Approximate values from a learned model for known or invented materials (not first-principles results).

ML-r2SCAN with HSE06 band edges run on Dy2OS2 (P21/c), O vacancy (remark: further charges may be stable; 4f levels left out) finished: transition level above valence band (+1/0) = 2.59 eV
ML-r2SCAN+rVV10 with HSE06 band edges run on AuAl2(111)/ML HfSe2 (remark: this method failed a lab check) finished: electron barrier = 0.21 eV
ML-r2SCAN+rVV10 with HSE06 band edges run on Sb(0001)/rutile-structured TiO2(100) finished: electron barrier = 0.34 eV
ML-HSE06 + spin-orbit coupling run on Cd0.875Zn0.125Se/InSb0.0625As0.9375 interface, (001) orientation, at the in-plane lattice constant of InAs (remark: this method failed a lab check) finished: hole barrier from the first layer into the second = -0.84 eV
ML-r2SCAN+rVV10 run on melt-quenched amorphous 76ZrO2–24BaO (mol%) (remark: a learned potential made the glass) finished: density = 5.35 g/cm³
an ML model of the study of a defect (r2SCAN, against HSE06's band edges, with one trapped carrier's self-interaction removed) run on α-Zn2SiO4, P at the Si position (PSi) (remark: further charges may be stable) finished: defect's formation energy in mid-gap, under the growth that favours it = -0.92 eV
ML-HSE06 run on B (R-3m, No. 166), substitutional C (CB) (remark: further charges may be stable) finished: transition level above valence band (+1/0) = 1.52 eV
ML-HSE06 + spin-orbit coupling run on In0.625Al0.375As0.5625P0.4375/In0.5625Al0.125Ga0.3125P on InAs0.5P0.5(001) (remark: this method failed a lab check) finished: electron barrier from the first layer into the second = -0.01 eV